Surrogate-model predictions

Q: What does ML-predicted DFT-r2SCAN give for P<sub>i</sub> diffusion in hexagonal BeO (beryllium oxide) (space group #186) (wurtzite, q = -1)?
A: The migration barrier is 1.53 eV.

Task: estimate the ML-estimated DFT-HSE06 result for a C–Sr defect pair (C<sub>As</sub>–Sr<sub>Ga</sub>) in zinc blende gallium arsenide.
Answer: pair binding energy (isolated defects minus complex) for C<sub>As</sub>[-1] + Sr<sub>Ga</sub>[-1] ⇌ (C<sub>As</sub>-Sr<sub>Ga</sub>)[-2] 0.03 eV

Q: What does estimated DFT-HSE06 give for Ag<sub>i</sub> diffusion in monoclinic Al<sub>2</sub>O<sub>3</sub> (aluminum oxide) (space group #12) (θ-phase, q = 0)?
A: The migration barrier is 0.19 eV.

Task: estimate the estimated DFT-HSE06 result for a Ga–Fe defect pair (Ga<sub>O</sub>–Fe<sub>i</sub>) in alpha-quartz silica (space group #154).
Answer: pair binding energy (isolated defects minus complex) for E<sub>F</sub> at the CBM 0.94 eV

Task: estimate the estimated DFT-HSE06 result for a Na–N defect pair (Na<sub>Hf</sub>–N<sub>i</sub>) in monoclinic hafnia (space group #14) (remark: shallow levels aren't counted).
Answer: E(+2/0) - E<sub>VBM</sub> 1.04 eV

Task: estimate the estimated DFT-r2SCAN result for Cr<sub>i</sub> diffusion in cubic ZnTe (zinc telluride) (space group #216) (zinc-blende, q = +1).
Answer: migration barrier 0.52 eV

Task: estimate the ML-DFT-HSE06 result for F on O's site next to P on O's site in HfZrO4 (space group Pc) (an ordered alloy).
Answer: pair binding energy (isolated defects minus complex) for E<sub>F</sub> at midgap 0.36 eV

Q: What does ML-predicted DFT-HSE06 give for an O–C defect pair (O<sub>N</sub>–C<sub>i</sub>) in β-silicon nitride?
A: The pair binding energy (isolated defects minus complex) for neutral defects is 2.88 eV.

Task: estimate the ML-DFT-HSE06 result for a vacant Ga site complexed with vanadium in an interstitial position in wurtzite gallium nitride.
Answer: pair binding energy (isolated defects minus complex) for E<sub>F</sub> at the VBM 2.44 eV

Task: estimate the ML-predicted DFT-HSE06 result for substitutional Pt complexed with vanadium in an interstitial position in diamond cubic silicon (remark: shallow levels aren't counted).
Answer: E(0/-1) - E<sub>VBM</sub> 0.9 eV

Task: estimate the ML-predicted DFT-HSE06 result for an O–N defect pair (O<sub>Ga</sub>–N<sub>i</sub>) in beta-gallium(III) oxide (space group #12).
Answer: pair binding energy (isolated defects minus complex) for E<sub>F</sub> at midgap 2.07 eV

Q: What does ML-predicted DFT-HSE06 give for an Ag–F defect pair (Ag<sub>Sc</sub>–F<sub>O</sub>) in cubic scandia?
A: The pair binding energy (isolated defects minus complex) for Ag<sub>Sc</sub>[-2] + F<sub>O</sub>[-1] ⇌ (Ag<sub>Sc</sub>-F<sub>O</sub>)[-3] is 0.56 eV.